Estimated by a model fitted to DFT

[estimated DFT-HSE06] monoclinic HfO2 (space group P21/c), Be_{i}-Sr_{Hf}: E_bind (Sr_{Hf}′′ + Be_{i}^{×} -> (Sr_{Hf}-Be_{i})′′, energy cost of separating the pair) = 0.36 eV
[ML-estimated DFT-HSE06] θ-Al2O3 (space group C2/m), Si_{Al}-Si_{Al}: E_bind (Fermi energy at mid-gap, energy cost of separating the pair) = -0.5 eV
[ML-estimated DFT-r2SCAN] rutile GeO2 (space group P42/mnm), interstitial Sb (Sb_{i}) diffusion, +3 charge state: migration barrier = 1.87 eV
[ML-estimated DFT-HSE06] zinc-blende GaP, Sc_{Ga}-Be_{Ga}: E_bind (Fermi energy at the valence band edge, energy cost of separating the pair) = 0.05 eV
[ML-DFT-HSE06] 2H-MoS2, K_{i}-Va_{S}: E_bind (Fermi energy at the valence band edge, energy cost of separating the pair) = 0.39 eV
[estimated DFT-HSE06] tetragonal SrTiO3 (space group I4/mcm), Fe on Ti's site next to Mo on Sr's site: E_bind (Fermi energy at the conduction band edge, energy cost of separating the pair) = 0.13 eV
[ML-estimated DFT-HSE06] wurtzite ZnO (space group P63mc), H_{i}-Cu_{i} (remark: shallow levels aren't counted): (3+/2+) charge transition level above the VBM = 0.33 eV
[ML-predicted DFT-HSE06] hafnon (HfSiO4), Mg_{Hf}-Ga_{Si} (remark: shallow levels aren't counted): (1+/0) charge transition level above the VBM = 0.3 eV